Estimates for ideal, clean interfaces

Q: What does estimated r2SCAN+rVV10 give for the Pmmn CuTe (001)/Im-3m Na (110) interface?
A: The interface separation energy is 0.88 J/m^2.

Task: estimate the estimated r2SCAN+rVV10 result for the P6$_3$/mmc Zr$_2$InN (0001)/P6/mmm ScB$_2$ (0001) interface.
Answer: interface separation energy 8.32 J/m^2

Task: estimate the estimated r2SCAN+rVV10 result for the P6$_3$/mmc AlTi$_4$N$_3$ (0001)/Fm-3m CaO (100) interface (remark: this method failed a lab check: work of separation).
Answer: interface separation energy 0.94 J/m^2

Q: What does estimated r2SCAN+rVV10 give for the I4/m Zr$_5$Te$_4$ (100)/Im-3m Mo (110) interface?
A: The interface separation energy is 1.93 J/m^2.